Approximate values from a learned model for known or invented materials (not first-principles results):

Ca2CdP2 (Cmc21) by ML-r²SCAN and r²SCAN+rVV10 → electronic dielectric constant 8.2
Rb2BeGeSeS3 (Cm) by ML-r²SCAN+rVV10 → E_form -1.08 eV atom⁻¹